Surrogate-model predictions

| formula | space group | system | method | remark | result |
|---|---|---|---|---|---|
| 3C-SiC | F-43m, no. 216 | Be_{Si}-In_{Si} pair | surrogate DFT-HSE06 | shallow levels aren't counted | (-3/-2) CTL below the CBM 0.32 eV |
| wurtzite GaN | P6_3mc, no. 186 | Nb_{Ga}-Ga_{i} pair | ML-predicted DFT-HSE06 | shallow levels aren't counted | (+3/+5) CTL below the CBM 2.45 eV |
| zinc-blende SiGe | F-43m | S on Si's site next to interstitial H, an ordered alloy | ML-estimated DFT-HSE06 | shallow levels aren't counted | (0/+1) CTL below the CBM 0.24 eV |
| diamond cubic Si | Fd-3m, no. 227 | Co_{i}-Cu_{i} pair | ML-DFT-HSE06 | shallow levels aren't counted | (+1/+2) CTL below the CBM 0.59 eV |
| zinc-blende GaAs | F-43m, no. 216 | N_{As}-Ta_{Ga} pair | ML-estimated DFT-HSE06 | shallow levels aren't counted | (0/+1) CTL below the CBM 0.69 eV |
| rutile GeO2 | - | As_{Ge}-Zr_{Ge} pair | estimated DFT-HSE06 | shallow levels aren't counted | (-1/+1) CTL below the CBM 0.26 eV |
| theta-Al2O3 | C2/m, no. 12 | S_{O}-Ni_{i} pair | estimated DFT-HSE06 | shallow levels aren't counted | (+3/+4) CTL below the CBM 6.47 eV |
| monoclinic HfO2 | - | Al_{Hf}-Cu_{i} pair | ML-DFT-HSE06 | shallow levels aren't counted | (0/+1) CTL below the CBM 2.82 eV |
| w-AlN | - | Li_{Al}-Mn_{Al} pair | surrogate DFT-HSE06 | shallow levels aren't counted | (-2/-1) CTL below the CBM 3.18 eV |
| hafnon (HfSiO4) | - | Al_{Hf}-V_{Hf} pair | ML-estimated DFT-HSE06 | shallow levels aren't counted | (0/+1) CTL below the CBM 6.38 eV |
| cubic GaP | - | F_{P}-Cl_{i} pair | surrogate DFT-HSE06 | shallow levels aren't counted | (-1/+1) CTL below the CBM 0.67 eV |